Properties predicted by machine learning for real and hypothetical materials:

When Y$_2$TiZnN in #123 is calculated with ML-r2SCAN meta-GGA, the hydrostatic bulk modulus is 103 GPa.
We ran ML-r2SCAN meta-GGA on Ir$_5$CuAl$_4$ in #123 and found that its hydrostatic bulk modulus is 251 GPa.